* LaSrAsSe (space group No. 160): ML-r²SCAN+rVV10 and r²SCAN abs(dh) 0.4 pC/N